To the reader: each result here is what a machine-learned model estimates the named functional would give, not a calculation or measurement. Some random noise has been added.

At the ML-HSE06 level, the neutral-state binding energy for substitutional In on the Ge site in the first coordination shell of one Hf atom in place of a host Si atom in SiGe (F-43m) is 0.0 eV.
The ML-HSE06 value of the association energy (energy released on pairing, with all species neutral) for a substitutional S atom next to the Au_i defect in Ge is 1.5 eV.
Modelling a dopant-vacancy complex of composition Sn4V in silicon after capturing an extra W atom between lattice sites with ML-HSE06, one finds that the sequential binding energy (energy with which the preformed neutral cluster holds one further neutral interstitial) is about 1.9 eV.
For the binding energy (energy released when two neutral defects form a neutral pair) of an extra Ag atom between lattice sites paired with Mg occupying one Ge site at nearest-neighbour distance in germanium, ML-HSE06 yields 2.3 eV.
System: one Li atom in an interstitial position trapped by a vacancy decorated with one Be on adjacent substitutional sites in Si (remark: all defects neutral); functional: ML-HSE06; binding energy of the added interstitial: about 2.0 eV.
Density functional theory with ML-HSE06 puts the neutral complex binding energy for SiGe, ordered as zinc blende (the real alloy is random) containing the As_Si substitutional defect and interstitial Co as nearest neighbours at 0.07 eV.
When the defect in Ge made by adding a single Mo interstitial to the Ga4V complex is treated with ML-HSE06, the interstitial trapping energy (energy before capture minus energy after, neutral charge states throughout) is about 2.3 eV.
The ML-HSE06 number for the pair binding energy (energy of the isolated neutral defects minus that of the neutral pair) of a complex of a single Fe atom replacing Si and Al occupying one Si site at nearest-neighbour separation in SiGe, ordered as zinc blende (the real alloy is random) is 0.6 eV.
ML-HSE06 puts the total vacancy-dopant binding energy for a complex of one vacancy and one B and two Zn on adjoining lattice sites in silicon (remark: all defects neutral) at 4.1 eV.
For a defect pair in SiGe with the Zn-on-Ge substitution next to Fe occupying one Ge site, we find the ML-HSE06 pair stabilization energy (energy saved by combining two neutral defects into a neutral complex) to be 0.4 eV.
The short answer is that the ML-HSE06 binding energy (separated minus paired, all defects neutral) for Ba at a site normally held by Si and interstitial N on neighbouring sites in SiGe, ordered as zinc blende (the real alloy is random) is 1.9 eV.
Here the binding energy (neutral pair relative to its separate neutral parts, positive if bound) for a pair of adjacent defects in SiGe, ordered as zinc blende (the real alloy is random) comprising H at a site normally held by Si and Hf substituting for Ge is given by ML-HSE06 as 2.2 eV.
The pair binding strength (energy by which the neutral pair lies below its separate neutral constituents) that ML-HSE06 assigns to one Pd atom in an interstitial position with Mg occupying one Ge site as its nearest neighbour in germanium is 1.3 eV.
For the pair dissociation energy (energy needed to split the neutral pair into isolated neutral defects) of a pair of adjacent defects in SiGe comprising Sn occupying one Ge site and a single C interstitial, ML-HSE06 yields 0.3 eV.
In the case of the 1NN complex of the As_Si substitutional defect with Li occupying one Si site in SiGe, ordered as zinc blende (the real alloy is random), the association energy (energy released on pairing, with all species neutral) from ML-HSE06 is 1.42 eV.
In the ML-HSE06 description of the Ni_i defect trapped by a vacancy decorated with two Zn on adjacent substitutional sites in Si (Fd-3m), the interstitial detachment energy (cost of moving the added interstitial far from the cluster, all species neutral) is 2.26 eV.
Entry for the Pt_i defect attached to a vacant site bordered by three B in substitutional positions in Si (remark: all defects neutral): ML-HSE06 interstitial-to-cluster binding energy = 3.9 eV.
